Values estimated by a neural network for materials that may not exist

TbNbNiP (space group P2₁/m) / ML-r2SCAN / optical reflectivity R at 633 nm: 47.1 %
La3InFe2O6 (space group P-42m) / ML-r2SCAN / optical reflectivity R at 633 nm: 26.3 %
La₂Pd₄ZnAl₃ (space group P4̄m2) / ML-r2SCAN / optical reflectivity R at 633 nm: 63.9 %
Y₃Sc₂Bi₁₂Sb₈Pd₄Pt₆ (space group P3m1) / ML-r2SCAN+rVV10 / optical reflectivity R at 633 nm: 55.8 %